Surrogate-model predictions

Compound & Method & Remark & Ideal work of separation (W$_{sep}$) [J m-2] \\
\hline
I4/mmm Mn3Ga(001) on P-1 HfZrO4(001) [baddeleyite (001)] & ML-predicted r²SCAN+rVV10 & this method failed a lab check: work of separation & 2 \\
rhombohedral Ga$_2$O$_3$ (01$\bar{1}$2) on a Ba$_2$ZrO$_4$ (110) substrate & ML-predicted r²SCAN+rVV10 & - & 1.68 \\
YZn (110) on a SrP (10$\bar{1}$0) substrate & ML-predicted r²SCAN+rVV10 & this method failed a lab check: work of separation & 1.53 \\
Al (100) on a LaRh$_2$ (111) substrate & ML-predicted r²SCAN+rVV10 & - & 2.88 \\
InP (110) on a Rb$_2$SnCl$_6$ (110) substrate & ML-predicted r²SCAN+rVV10 & - & 0.3 \\
AuSn (0001) on a Ga (100) substrate & ML-predicted r²SCAN+rVV10 & - & 1.84 \\
hexagonal YSi$_2$ (10$\bar{1}$1) on a LaOF (101) substrate & ML-predicted r²SCAN+rVV10 & this method failed a lab check: work of separation & 0.79 \\
hexagonal CdS (10$\bar{1}$0) on a CdAs$_2$ (100) substrate & ML-predicted r²SCAN+rVV10 & - & 0.59 \\